Surrogate-model predictions

Compound; Theory; Remark; Work of separation [J/m²]
orthorhombic Cd2GeAs4(001) covered by TiSi2(010) [Cmcm]; surrogate r2SCAN+rVV10; this method failed a lab check: work of separation; 1.7
Pm-3m CsBr(110) on I4/mmm Ba2SnO4(001); surrogate r2SCAN+rVV10; -; 0.4
Cd(0001) bonded to Mo-terminated A15-structured Mo3Si(001); surrogate r2SCAN+rVV10; this method has passed no lab check, and failed one on pairs that react; 2.2
trigonal Ac2O3(0001) covered by MAX-phase Ti2AlN(0001); surrogate r2SCAN+rVV10; this method failed a lab check: work of separation; 1.7